Rough figures, taken from calculations and perturbed at random

approximate HSE06 run on m-HfO2, 1NN complex of a single N interstitial with the F-on-O substitution (remark: F_O–N_i(-2) can rearrange into a lower defect; F_O–N_i can rearrange into a lower defect; N_i(-3) can rearrange into a lower defect; the host may rearrange around N_i(-3); N_i can rearrange into a lower defect) finished: binding energy at E_F = the conduction band's bottom = 1.05 eV
approximate HSE06 run on wurtzite AlN, carbon on the nitrogen site paired with lithium substituting for aluminum (remark: C_N–Li_Al(+3) can rearrange into a lower defect; C_N–Li_Al(+2) has rearranged away from the named sites; C_N–Li_Al can rearrange into a lower defect) finished: ε(+3/+2) above the valence band maximum = 1.44 eV
approximate HSE06 run on C (Fd-3m), nearest-neighbor pair of interstitial hydrogen and substitutional silicon on the carbon sublattice finished: pair binding energy for a Fermi level at the conduction band's bottom = -0.22 eV
approximate HSE06 run on hafnon, HfSiO4, first-neighbour pair formed by a single F atom replacing O and a vacancy on the O sublattice finished: association energy for F_O(+1) + v_O(+2) → F_O–v_O(+3) = 0.44 eV